Neural-network predictions for materials that may not exist

crystal  symmetry  method  electronic contribution to the dielectric constant
Sr2Zn3Cr2Te2O17  Cmcm  ML-HSE  3.6
La7NiO32Ta7Th  No. 1  ML-r2SCANh  4.9
Mo3O23Sr5Ti6  No. 31  ML-r2SCAN+U  7.0
BBaO4Y  No. 152  ML-r²SCAN  3.3